Values estimated by a neural network for materials that may not exist:

Si13H3BBr6F2N2S [P-1] by ML-r²SCAN + spin-orbit coupling → conduction band spin-splitting energy 0.0 meV
Si16H32N4O8S2 [P-1] by ML-r²SCAN + spin-orbit coupling → conduction band spin-splitting energy 0.0 meV
F12H24N10O8Zn [P-1] by ML-r²SCAN + spin-orbit coupling → conduction band spin-splitting energy 0.0 meV
Mg2AsH [I-42d] by ML-r²SCAN + spin-orbit coupling → conduction band spin-splitting energy 0.0 meV
C20H38N2Ga8 [P-1] by ML-r²SCAN + spin-orbit coupling → conduction band spin-splitting energy 0.0 meV
Al2GeS4 [C2/m] by ML-r²SCAN + spin-orbit coupling → conduction band spin-splitting energy 0.0 meV
Cs3CoO3 [P21/c] by ML-r²SCAN + spin-orbit coupling → conduction band spin-splitting energy 0.0 meV
Mg2(AsF6)(HF2)F2 [P-1] by ML-r²SCAN + spin-orbit coupling → conduction band spin-splitting energy 0.0 meV
C3H4N2O2 [C2/c] by ML-r²SCAN + spin-orbit coupling → conduction band spin-splitting energy 0.0 meV
NaAg6(BO3)2F [Pnma] by ML-r²SCAN + spin-orbit coupling → conduction band spin-splitting energy 0.0 meV
MgMnCr4Se8 [F-43m] by ML-r²SCAN + spin-orbit coupling → conduction band spin-splitting energy 0.0 meV
CsK2SrBr5 [Immm] by ML-r²SCAN + spin-orbit coupling → conduction band spin-splitting energy 0.0 meV
Zn2MgSbAs [Cmc21] by ML-r²SCAN + spin-orbit coupling → conduction band spin-splitting energy 0.2 meV
K3TaTe4 [Cmc21] by ML-r²SCAN + spin-orbit coupling → conduction band spin-splitting energy 0.7 meV
La2ZnZrO6 [Cmc21] by ML-r²SCAN + spin-orbit coupling → conduction band spin-splitting energy 0.0 meV
Rb5Nb(CN)8 [I-4] by ML-r²SCAN + spin-orbit coupling → conduction band spin-splitting energy 0.0 meV
Cs2RbIn3F12 [R-3m] by ML-r²SCAN + spin-orbit coupling → conduction band spin-splitting energy 0.0 meV
KRuInH6 [P312] by ML-r²SCAN + spin-orbit coupling → conduction band spin-splitting energy 22.6 meV
dicesium dimolybdate [Ama2] by ML-r²SCAN + spin-orbit coupling → conduction band spin-splitting energy 2.8 meV
Ca4Cu3Si2Bi3Te3O11 [P-1] by ML-r²SCAN + spin-orbit coupling → conduction band spin-splitting energy 0.0 meV
Na5CuO2S [P4/mmm] by ML-r²SCAN + spin-orbit coupling → conduction band spin-splitting energy 0.0 meV
RbCaBiBr6 [P-31c] by ML-r²SCAN + spin-orbit coupling → conduction band spin-splitting energy 0.0 meV
BaSr3Ni4O8 [I-42d] by ML-r²SCAN + spin-orbit coupling → conduction band spin-splitting energy 0.0 meV
Ra8SbPN2O2 [P63/mmc] by ML-r²SCAN + spin-orbit coupling → conduction band spin-splitting energy 0.0 meV